# Learned estimates of DFT results for known or invented materials (not calculations)

formula & symmetry & system & functional & remark & result \\
\hline
monoclinic CoFe3Ru4 & C2/m & - & ML-r2SCAN & - & plasma frequency 3.56 eV \\
amorphous Ge58Se13As7Te22 & - & - & ML-r2SCAN+rVV10 & a learned potential made the glass & Young's modulus 40.2 GPa \\
rhombohedral PtSn3S8 & R-3m & - & ML-HSE06 & - & electronic permittivity 7.10 \\
hexagonal ZnWN2 & P63/mmc & N vacancy migration, ion charge: -3, path: the easiest & ML-HSE06 on a learned potential's paths & - & migration barrier 2.09 eV \\
Nb (110)–WSi2N4 monolayer interface & - & - & ML-r2SCAN+rVV10 & - & unrelaxed work of separation 0.46 J/m² \\
amorphous zirconium tantalum magnesium oxide (Zr0.42Ta0.39Mg0.19O2.005) & - & - & ML-r2SCAN+rVV10 & a learned potential made the glass & formation energy -3.30 eV/atom \\
Co7Pd6 & R-3m & (0001) surface & ML-RPBE & - & adsorption energy of O by RPBE 1.28 eV \\
monoclinic Cu2Ga3Ge5 & P2/c & - & ML-r2SCAN & - & predicted band gap 0.00 eV \\
junction between InAs1−xPx (x = 0.25) and In0.8125Al0.1875As0.75Sb0.25, coherently strained to (001)-oriented InP & - & - & ML-HSE06+SOC & this method failed a lab check & hole barrier from the first layer into the second -0.33 eV \\
tetragonal Y9Zr3Si10O34 & P4/m & neutral O vacancy defect (VO), μ_O at the O-rich limit & ML-r2SCAN & - & formation energy 5.69 eV \\
tetragonal Mn3SiBi48Pd12 & I41/a & - & ML-r2SCAN & - & formation energy -0.10 eV per atom \\
orthorhombic Pr5U5Sn8 & Pnma & - & ML-r2SCAN & - & resistivity at 300 K 196 μΩ cm \\
orthorhombic CH5MnO4V & Pnma & - & ML-HSE06 & - & predicted band gap 3.63 eV \\
amorphous Sb22B25Sn53 & - & - & ML-r2SCAN+rVV10 & a learned potential made the glass & Young's modulus 51.1 GPa \\
SrSn0.25Ti0.75O3/AgTaO3 on KTaO3(001) & - & - & an ML model of a dielectric-dependent hybrid+SOC & this method failed a lab check & hole barrier from the first layer into the second -0.51 eV \\
monolayer WSSe (S side down) on Cu(100) & - & - & ML-r2SCAN+rVV10 with HSE06 band edges & this method failed a lab check & electron barrier 0.50 eV \\